Approximate values from a learned model (not first-principles results)

Calculations on a tetragonal Na2HgO2(001)/cubic NbFeSb(110) junction with ML-r²SCAN+rVV10 with HSE06 band edges yield a VBM of the film relative to the substrate of -1.08 eV.